ML estimates for real and hypothetical materials (not simulated directly):

| crystal | space group | system | method | remark | result |
|---|---|---|---|---|---|
| CMg₄Bi₂ | #65 | - | ML-r2SCAN meta-GGA | - | ΔEf -0.11 eV atom⁻¹ |
| amorphous As84Ta16 oxynitride with 36% N | - | - | ML-r2SCAN meta-GGA | a learned potential made the glass | ΔE_form -1.43 eV atom⁻¹ |
| (11-1)-oriented NF₂ surface | #15 | from the bulk band edges | ML-HSE06 hybrid DFT | - | E_vac − E_VBM 9.96 eV |
| strontium calcium copper oxide (SrCaCuO₃) | #12 | (100) face, from the bulk band edges | ML-r2SCAN meta-GGA | - | E_vac − E_VBM 3.01 eV |